Every entry in this file is a machine-learned estimate of what the listed functional would return, not a calculated or measured result. Some random noise has been added.

Result for Na(110) on baddeleyite-type ZrO2(111) with a sheet density of 1.4e15 Mg atoms per cm² where the two meet (remark: this method failed a lab check: a work of adhesion's change between two substrates), ML-predicted r2SCAN+rVV10 level, relaxed adhesion energy (work per area to split the interface, minimized over which surface keeps the impurity): 0.8 J/m².
The pair binding strength (energy by which the neutral pair lies below its separate neutral constituents) obtained with ML-predicted HSE06 for a defect pair in zinc-blende GaP with a single B interstitial next to a single H atom replacing P is 4.83 eV.
The segregation energy that ML-predicted r2SCAN assigns to one Zr atom in an interstitial position at the boundary between Si(001) and a film of Yb (remark: an idealized interface) is -0.1 eV.
Q: What is the ML-predicted r2SCAN segregation energy per atom (most stable interface position minus a position inside the semiconductor) for an interface between Lu3Si5 and Ge(001) containing Ga occupying one Ge site (remark: an idealized interface)? A: -0.9 eV.
The ML-predicted HSE06 value of the binding energy of the added interstitial for one vanadium atom in an interstitial position bound to a vacancy decorated with two Ga on adjacent substitutional sites in germanium (remark: all defects neutral) is 2.4 eV.
For a single Zr interstitial attached to a complex of one vacancy and two In on adjoining lattice sites in Si, ML-predicted HSE06 gives the attachment energy (one extra neutral interstitial joining a neutral cluster, positive if bound) as 1.8 eV.
The ML-predicted HSE06 binding energy (drop in energy from two distant neutral defects to one neutral pair) for Be substituting for C immediately neighbouring Cl at an interstitial site in diamond is 6.77 eV.
